amorphous Ga19S62Te19; ML-r²SCAN+D3 (remark: a learned potential made the glass); E_form -0.3 eV atom⁻¹
glassy La2O3-SiO2-Ta2O5 (33.6 mol% La2O3 and 6.3 mol% Ta2O5, balance SiO2); ML-r²SCAN (remark: a learned potential made the glass); E_form -3.4 eV atom⁻¹
glassy Si0.66Ta0.34OxNy (N/(N+O) = 0.29); ML-r²SCAN (remark: a learned potential made the glass); E_form -2.3 eV atom⁻¹
glassy Si0.87Sr0.13O1.87; ML-r²SCAN (remark: a learned potential made the glass); E_form -3.0 eV atom⁻¹